Estimated by a model fitted to DFT

According to surrogate HSE06, Ca on Al's site next to Sn on Al's site in wurtzite AlN has a binding energy (positive if they attract) (between neutral defects) of 4.2 eV.